Estimated by a model fitted to DFT

film of tetragonal NbP(103) on hexagonal Co(0001) | ML-predicted r2SCAN+rVV10 | W_sep: 3.66 J/m^2
film of hexagonal Mg(0001) on tetragonal ZnSnAs2(110) | ML-predicted r2SCAN+rVV10 (remark: this method failed a lab check: work of separation) | W_sep: 1.12 J/m^2
film of cubic CoSi2(110) on cubic V3Si(110) | ML-predicted r2SCAN+rVV10 | W_sep: 4.56 J/m^2
film of bcc Cr(111) on tetragonal CuAl2(110) | ML-predicted r2SCAN+rVV10 | W_sep: 3.24 J/m^2
film of cubic Ir3Ge7(110) on tetragonal V8N(100) | ML-predicted r2SCAN+rVV10 | W_sep: 4.31 J/m^2
film of trigonal SrZn2P2(10-11) on trigonal MgI2(01-11) | ML-predicted r2SCAN+rVV10 | W_sep: 0.53 J/m^2
film of β-Ta2N(11-2-1) on monoclinic SrAl4O7(100) | ML-predicted r2SCAN+rVV10 (remark: this method failed a lab check: work of separation) | W_sep: 1.19 J/m^2
film of L10 NbIr(101) on L12 NbIr3(100) | ML-predicted r2SCAN+rVV10 | W_sep: 5.5 J/m^2
film of cubic YPt3(110) on orthorhombic BaAg2(011) | ML-predicted r2SCAN+rVV10 | W_sep: 2.7 J/m^2
Pm-3m SrHg(110) on Pbca ZnAs(010) | ML-predicted r2SCAN+rVV10 (remark: this method failed a lab check: work of separation) | W_sep: 1.43 J/m^2
film of cubic KCl(110) on cubic Xe(111) | ML-predicted r2SCAN+rVV10 | W_sep: 0.12 J/m^2
film of fcc Ag(111) on tetragonal BaNb7O9(001) | ML-predicted r2SCAN+rVV10 | W_sep: 1.09 J/m^2